1. MgAl3Ag2Pd2 (Fm-3m), (111) surface: ML-DFT-r2SCAN electron work function 3.9 eV
2. amorphous Y2O3/Al2O3-doped SiO2 (8 mol% Y2O3 and 6.3 mol% Al2O3): ML-DFT-r2SCAN (remark: a learned potential made the glass) formation energy per atom -3.0 eV per atom
3. Cu2VSiS4 (Pmn21), (110) surface, from the bulk band edges: ML-DFT-r2SCAN ionization potential 4.9 eV
4. O12Si2Y5 (Pmn21): ML-r2SCAN+U and HSE06 high-frequency dielectric constant 3.6
5. Si0.28125Ge0.71875/Si0.65625Ge0.34375 on Si(001): ML-HSE06 + spin-orbit coupling (remark: this method failed a lab check) conduction band offset of the second layer with respect to the first layer -0.1 eV
6. K2O8PbS2 (R-3m), vanadium atom occupying a lead lattice site: ML-r2SCAN with HSE06 band edges (remark: further charges may be stable) ε(1+/0) − Ev 2.7 eV
7. Ga2GeTe2 (P3m1): ML-GW (G0W0@r2SCAN) predicted band gap 1.0 eV
8. H7Ni8 (Fm-3m): ML-DFT-r2SCAN shear modulus of elasticity 76 GPa
9. Mg3MnH7 (P63/mmc): ML-DFT-r2SCAN effective mass of electrons 1.2 m0
10. amorphous B2O3-GeO2-SiO2 (25.2 mol% GeO2 and 17.3 mol% SiO2, balance B2O3): ML-DFT-r2SCAN (remark: a learned potential made the glass) static relative permittivity 3.8
11. In0.4375Al0.5625As/In0.4375Ga0.5625As0.5P0.5 on In0.125Al0.875As(001): ML-HSE06 + spin-orbit coupling (remark: this method failed a lab check) conduction band offset of the second layer with respect to the first layer -0.3 eV
12. HfSb (Cmcm), (012) surface: an ML model of the study of adsorption in HSE06+D4 (starting from r2SCAN's structures) E_ads(N) from HSE06+D4 -2.6 eV